Estimated by a model fitted to DFT

Formula, Space group, Case, Theory, Remark, Result
GaP, -, interstitial vanadium atom complexed with a Zr-on-Ga substitution, ML-DFT-HSE06, -, "pairing energy ((Zr_Ga-vanadium_i)^{1+} from Zr_Ga^{1+} + vanadium_i^{0}, isolated defects minus complex) 0.59 eV"
monoclinic HfO2, -, interstitial Li atom complexed with a Si-on-O substitution (Li_i–Si_O), ML-estimated DFT-HSE06, -, "pairing energy ((Si_O-Li_i)^{1-} from Si_O^{2-} + Li_i^{1+}, isolated defects minus complex) 0.91 eV"
β-Ga2O3, -, Sb-on-Ga substitution complexed with an I-on-O substitution (Sb_Ga–I_O), ML-estimated DFT-HSE06, shallow levels aren't counted, charge-state transition level (3+/1+) referenced to the VBM 2.82 eV
θ-Al2O3, C2/m, As on O's site next to interstitial N, surrogate DFT-HSE06, -, "pairing energy ((As_O-N_i)^{2-} from As_O^{1-} + N_i^{1-}, isolated defects minus complex) -0.4 eV"